Approximate values: calculated results with some random noise added.

The complex binding energy (neutral defects, energy released on pairing) that approximate hybrid DFT (HSE06) assigns to Ga on Zn's site next to Ga on Zn's site in wurtzite ZnO (P63mc) is about -0.13 eV.
If approximate hybrid DFT (HSE06) is used for C on O's site next to Mo on In's site in bixbyite In2O3 (Ia-3) (remark: a level of C_O–Mo_In may be missing), the resulting complex binding energy (neutral defects, energy released on pairing) is 1.8 eV.
The approximate hybrid DFT (HSE06) number for the complex binding energy (neutral defects, energy released on pairing) of the (N(O) + Al(Si)) complex in low quartz (SiO2) is 1.4 eV.
The approximate hybrid DFT (HSE06) value of the complex binding energy (neutral defects, energy released on pairing) for N on O's site next to Y on Hf's site in HfZrO4 (Pc, an ordered alloy) is 1.30 eV.
With exchange and correlation described by approximate hybrid DFT (HSE06), the complex binding energy (neutral defects, energy released on pairing) for the (Si(C) + Ge(C)) complex in diamond (C) is about -2.70 eV.
The approximate hybrid DFT (HSE06) result for the complex binding energy (neutral defects, energy released on pairing) of the (H(i) + Va(Be)) complex in wurtzite BeO is 7.96 eV.
When the (Al(B) + Al(B)) complex in h-BN (remark: Al_B–Al_B(0) has rearranged away from the named sites) is treated with approximate hybrid DFT (HSE06), the complex binding energy (neutral defects, energy released on pairing) is 0.4 eV.
The value we adopt for the approximate hybrid DFT (HSE06) complex binding energy (neutral defects, energy released on pairing) of the (O(As) + In(Ga)) complex in zinc-blende GaAs is 0.76 eV.
Entry for the (La(Hf) + Al(Hf)) complex in HfZrO4 (No. 7, ordered arrangement of the alloy atoms) (remark: the host may rearrange around Al_Hf–La_Hf(0)): approximate hybrid DFT (HSE06) complex binding energy (neutral defects, energy released on pairing) = about 1.0 eV.
